Within ML-DFT-r2SCAN, HgAs2 [Fmm2] is found to have a resistivity at 300 K of 71 μΩ cm. Within ML-PBEsol+SOC, orthorhombic Au2Zn3 [Fdd2] is found to have a resistivity at 300 K of 14 μΩ cm. orthorhombic BaCa4Zn3Ni [Pnma] was studied in ML-DFT-r2SCAN, where its resistivity at 300 K equals 67 μΩ cm. orthorhombic Mg2CuIn3 [Cmcm] was studied in ML-DFT-r2SCAN, where its resistivity at 300 K equals 13 μΩ cm. orthorhombic Ac5La5As8S2 [Immm] was studied in ML-DFT-r2SCAN, where its resistivity at 300 K equals 31 μΩ cm. trigonal Pt2Cr3 [P-3m1] was studied in ML-DFT-r2SCAN, where its resistivity at 300 K equals 43 μΩ cm. Within ML-DFT-r2SCAN, BaMg2Al3 [P6/mmm] is found to have a resistivity at 300 K of 20 μΩ cm. Within ML-DFT-PBEsol, rhombohedral Ca2ThN2 [R-3m] is found to have a resistivity at 300 K of 18 μΩ cm. Within ML-DFT-r2SCAN, ScPt5B [P4/mmm] is found to have a resistivity at 300 K of 15 μΩ cm. Within ML-DFT-r2SCAN, Mg5In3CuNi [C2/m] is found to have a resistivity at 300 K of 10 μΩ cm. Within ML-PBEsol+SOC, tetragonal BaCoGe3 [I4mm] is found to have a resistivity at 300 K of 31 μΩ cm. SrSm2Ni4Ge8 [Pca21] was studied in ML-DFT-r2SCAN, where its resistivity at 300 K equals 40 μΩ cm. orthorhombic Mg2In2AgIrPd2 [C222] was studied in ML-DFT-r2SCAN, where its resistivity at 300 K equals 10 μΩ cm. As3Pd5 [Cmmm] was studied in ML-DFT-PBEsol, where its resistivity at 300 K equals 48 μΩ cm. Within ML-DFT-r2SCAN, ZrCuAl4 [I4/mmm] is found to have a resistivity at 300 K of 13 μΩ cm. orthorhombic SrV4C5 [Immm] was studied in ML-DFT-r2SCAN, where its resistivity at 300 K equals 76 μΩ cm. Ba4Sr14Y3Mg12Cu6 [P31m] was studied in ML-PBEsol+SOC, where its resistivity at 300 K equals 100 μΩ cm. Within ML-DFT-r2SCAN, trigonal Ge2N [P-31m] is found to have a resistivity at 300 K of 44 μΩ cm. Within ML-PBEsol+SOC, monoclinic LaGa10Pd28 [C2/m] is found to have a resistivity at 300 K of 28 μΩ cm. Within ML-DFT-r2SCAN, cubic Ta3Be2GaC [Fd-3m] is found to have a resistivity at 300 K of 130 μΩ cm. triclinic Dy2Y4CoIr5Rh6 [P1] was studied in ML-DFT-r2SCAN, where its resistivity at 300 K equals 43 μΩ cm. CsIn8Br [R3m] was studied in ML-DFT-r2SCAN, where its resistivity at 300 K equals 78 μΩ cm. Within ML-DFT-PBEsol, tetragonal Pa2AlB5 [P4/mmm] is found to have a resistivity at 300 K of 15 μΩ cm. Within ML-DFT-r2SCAN, tetragonal DyGa2Si2 [I4/mmm] is found to have a resistivity at 300 K of 20 μΩ cm. Tm3Sc3Ge2 [Pnma] was studied in ML-DFT-r2SCAN, where its resistivity at 300 K equals 167 μΩ cm. Within ML-DFT-PBEsol, triclinic ordered Ba0.5Sr0.5Al3V6Cr [P1] is found to have a resistivity at 300 K of 161 μΩ cm. Ce5V5W12O48 [P4mm] was studied in ML-DFT-PBEsol, where its resistivity at 300 K equals 60 μΩ cm. hexagonal FeNb3Se6 [P6_322] was studied in ML-DFT-r2SCAN, where its resistivity at 300 K equals 125 μΩ cm. Within ML-DFT-PBEsol, trigonal TaNb2C3 [P-3m1] is found to have a resistivity at 300 K of 21 μΩ cm. trigonal Lu5Zr16Sc15Al24 [P3] was studied in ML-DFT-r2SCAN, where its resistivity at 300 K equals 113 μΩ cm. Within ML-DFT-r2SCAN, tetragonal Zr3B4 [P4_2/nmc] is found to have a resistivity at 300 K of 24 μΩ cm. Within ML-DFT-r2SCAN, orthorhombic AuRh7 [C222] is found to have a resistivity at 300 K of 13 μΩ cm.